Estimates, from a fitted model

Columns: ML-estimated refractive index; ML-estimated enthalpy of formation ΔH_f [eV/atom]; ML-estimated highest phonon frequency ω_max [cm⁻¹]
SnC0.9N0.1, 3.27, 0.43, 920
K2CaS2O8, 1.53, -2.3, 1200
Mo3Xe2F16, 1.54, -2.3, 770
C2/c CaBiF5, 1.63, -3.1, 470
Rb2NiCl4(H2O)2, 1.60, -1.4, 2100
Pnma AgCaCl3(H2O)2, 1.67, -1.4, 2300
LiIn(GeO3)2, 1.80, -2.0, 890
RbYb(WO4)2, 1.94, -2.8, 940
Rb2Mn2Cd3Sb2P2, 3.39, -0.41, 290
ErP3H6O6, 1.61, -1.6, 2500
cubic K0.8Cs0.2Br (Pm-3m), 1.57, -2.1, 120
SiSe3O8, 1.85, -1.4, 980
H4NiP2O8, 1.59, -1.8, 2800
Ca2GeTe2Se2, 2.70, -1.2, 300
Al6Te10Ge, 2.86, -0.58, 390
Ba4Sn2PtO10, 2.09, -2.4, 680
Li2MoO6H4, 1.62, -1.6, 2400
Ba3CeTa3S12, 2.79, -1.7, 440
Zn0.96Mg0.04F2, 1.50, -2.7, 530
Cs4Eu6Si3O14, 1.90, -3.0, 730
F2, 1.41, -0.22, 1100
K2HfI6, 2.06, -1.4, 190
CaRh4O7, 3.01, -1.4, 670
YInSi0.08Ge1.92O7, 1.83, -2.5, 940
Sr3Ti3V2Hg2O16, 2.20, -2.7, 920
C2/c Li2Mn3Se4O12, 1.79, -1.5, 870
Rb2Ni2(SO4)3, 1.61, -1.7, 1200
CuCr0.97Zn0.03O2, 2.48, -1.7, 710
BaF2(H2O)6, 1.46, -1.5, 3700
Rb2LiLuCl5.7Br0.3, 1.64, -2.4, 310
NaCdCl3, 1.68, -1.6, 260
cubic Cu1.8624Ag0.0576N0.09O0.99 (Pn-3m), 2.79, -0.52, 700